Rough figures, taken from calculations and perturbed at random

Q: What does approximate HSE06 give for a H atom at an interstitial site beside Ca in place of one Hf atom in monoclinic HfO2 (remark: the host may rearrange around Ca_Hf(0))?
A: The binding energy (positive if they attract) (between neutral defects) is 4.28 eV.

Task: estimate the approximate HSE06 result for a fluorine atom occupying an oxygen site paired with a missing aluminum atom in θ-Al2O3 [C2/m].
Answer: transition level below conduction band (-1/-2) 5.02 eV